Learned estimates of DFT results for possibly hypothetical materials (not first-principles results).

The (101) surface of Ba5As2OSe (space group P4/mmm) (from the bulk band edges) was studied in ML-r2SCAN+rVV10, where its ionization potential (IP) equals 2.3 eV.

Within ML-r²SCAN, a neutral fluorine vacancy defect (Vac_F) in SbS2F7 (space group P21/c) (F-rich) is found to have a defect formation energy of 3.1 eV.

Within ML-r2SCAN+rVV10 with HSE06 band edges, trigonal La2O3(0001) on a monoclinic As2S3(010) substrate is found to have a valence-band offset (La2O3 minus As2S3) of -0.5 eV.

Within ML-HSE, C5H8N4O (space group P21/c) is found to have an estimated bandgap energy of 5.0 eV.

Within ML-r2SCAN+rVV10, SrCaRh (space group P21/m) is found to have an unscreened plasma frequency of 2.6 eV.

Within ML-r²SCAN, a-Co-Ta-Si (12 at.% Ta and 9 at.% Si, balance Co) (remark: a learned potential made the glass; the modulus is about 15% above a fully relaxed glass's) is found to have a Young's modulus of 170 GPa.

SnZn2Pt2RuY3 (space group Amm2) was studied in ML-r²SCAN, where its unscreened plasma frequency equals 3.1 eV.

Within ML-HSE, W2CoLa6O13P5 (space group P-1) is found to have an estimated bandgap energy of 1.0 eV.

Within ML-r²SCAN, IrTh2As4 (space group Pm) is found to have a G-modulus of 53 GPa.

A (01-12) slab of Ti5Cu2N3 (space group R-3m) was studied in ML-r²SCAN, where its E_vac − EF equals 3.5 eV.

A (010) slab of GaLuCuO4 (space group Pnma) was studied in ML-r²SCAN, where its E_surf equals 1.2 J/m2.

Within ML-r²SCAN, a (001) slab of Be6Si7Ge (space group C2/m) is found to have a DFT-r2SCAN H2O adsorption energy of -0.8 eV.